Source of all values: a machine-learned model estimating the named method's output, not calculations or measurements. Some random noise has been added.

The interfacial segregation energy obtained with ML-r²SCAN for one S atom in place of a host Si atom at the interface that silicon(001) forms with Pt₂Ge (remark: an idealized interface) is about -1.7 eV.
The table lists the ML-HSE06 complex binding energy (neutral pair from neutral constituents, > 0 is attractive) for N on Se's site next to interstitial C in 2H-WSe2 (P63/mmc) as 1.2 eV.
Next is the Feᵢ–Fᵢ complex in GaP, where ML-HSE06 puts the binding energy (energy cost of separating the pair) for neutral pair from neutral constituents at about 1.09 eV.
When a Pt interstitial defect neighboring a Li interstitial defect (Pt_i–Li_i) in elemental silicon (Si) is treated with ML-HSE06, the Eb (energy cost of separating the pair) for neutral defects is 0.8 eV.
Checked the ML-HSE06 capture energy (drop in energy on adding one neutral interstitial to the neutral cluster) for one Au atom in an interstitial position added to a vacancy decorated with three Sb on adjacent substitutional sites in diamond cubic elemental silicon (Fd-3m) and got about 3.6 eV.
The segregation energy that ML-r²SCAN assigns to substitutional Se in the interfacial region of rhodium/silicon(111) (remark: an idealized interface) is -1.5 eV.
Note on the indium(101)/hafnium nitride (001) interface after the addition of Cl at 13.4 atoms per nm² (remark: this method has passed no lab check, and failed one on pairs that react): relaxed work of adhesion with ML-r²SCAN+rVV10 is 1.5 J/m^2.
With ML-HSE06, the binding energy (positive if they attract) (between neutral defects) for N incorporated on the Si sublattice complexed with a missing Ge atom in zinc-blende SiGe (chemically ordered alloy) is about 1.75 eV.
For the Eb for neutral pair from neutral constituents (> 0 is attractive) of a chlorine-on-arsenic substitution adjacent to a magnesium-on-gallium substitution (Cl_As–Mg_Ga) in CuAu-I ordered In0.5Ga0.5As (P-4m2, alloy with ordered site occupancy), ML-HSE06 yields 1.5 eV.
We report the ML-r²SCAN relaxed separation energy per unit area for titanium nitride (001) bonded to Ta-terminated Ta₂AlC(0001) with 10.2 atoms/nm² of H in between (remark: not checked against measurements) as 0.5 J/m^2.
ML-r²SCAN | an extra Zn atom between lattice sites at the plane of contact between zirconium monogermanide and silicon(111) (remark: an idealized interface) | interface segregation energy | about -2.0 eV
